orthorhombic rubidium actinium cadmium telluride RbAcCdTe3 [Cmcm] (at 300 kelvin) was studied in ML-r2SCAN+rVV10, where its phonon thermal conductivity of the isotopically pure crystal equals 0.76 W/mK.